crystal, symmetry, theory, T_lum (film thickness 10 nm) [%]
La3Ag2C, Cmmm, ML-DFT-r2SCAN, 31.1
SrMg6Ni2, "P4/mmm, #123", ML-DFT-r2SCAN, 23.0
Ni2In2Al, "P-3m1, #164", ML-DFT-r2SCAN, 24.7
Y2InCo2Cu2Bi, "F-43m, #216", ML-DFT-r2SCAN, 27.8
SnZn4Bi, F-43m, ML-DFT-r2SCAN, 11.3
CaPdGe2, "P21/m, #11", ML-DFT-r2SCAN, 34.4
SrNa2GaS4, "I-42m, #121", ML-DFT-r2SCAN, 97
Zn5Bi6IrPd4Pt3, "P1, #1", ML-DFT-r2SCAN, 21.3
MgY(BO3)2, R-3, ML-DFT-r2SCAN, 90
ordered Ba0.5Sr0.5Al2, "P-3m1, #164", ML-DFT-r2SCAN, 26.0
SrCaY2Se4, P2/m, ML-r2SCAN+rVV10, 85.9
SiMg2Ti3, "P4/mmm, #123", ML-DFT-r2SCAN, 22.1
Eu2Cu15Ga2, "R-3m, #166", ML-DFT-r2SCAN, 32.5
Ba2PdCuBi2, "P-6m2, #187", ML-r2SCAN+rVV10, 38.2
Ca2Sn2Te8RuW, "P-6m2, #187", ML-DFT-r2SCAN, 34.2
TiPdAuGa, "F-43m, #216", ML-DFT-r2SCAN, 29.4
Ca8Ga2Al, "Pnnm, #58", ML-DFT-r2SCAN, 32.4
V4Al3C6, "P63/mmc, #194", ML-DFT-r2SCAN, 30.5
La4Nb10Fe8SnIr2, R3m, ML-DFT-r2SCAN, 16.6
VRhIrZn, P21/m, ML-DFT-r2SCAN, 11.0
Ca2Tm6Mg3Ag, P3m1, ML-DFT-r2SCAN, 33.1
RbAu4S3, "P4/mmm, #123", ML-DFT-r2SCAN, 68.6
SrSb2Au10, Fmmm, ML-DFT-r2SCAN, 25.6
HfTi4N2O, "Pmc21, #26", ML-DFT-r2SCAN, 25.1
Zn4Ga2BiPd2Pt3, P4/mmm, ML-DFT-r2SCAN, 29.0
BaZrTi2Ir5Pd2, "R3m, #160", ML-DFT-r2SCAN, 17.3
NiCu3, "Pm-3m, #221", ML-DFT-r2SCAN, 24.9
V3RhPd2, "P4/mmm, #123", ML-DFT-r2SCAN, 14.2
LaTiTaN3, P21/m, ML-DFT-r2SCAN, 42.0
Lu3PS2, "Immm, #71", ML-r2SCAN+rVV10, 88
Mg8Zn10Ga3Co11, "P4/mmm, #123", ML-DFT-r2SCAN, 24.3
BaSc2Pt, "R-3m, #166", ML-DFT-r2SCAN, 40.1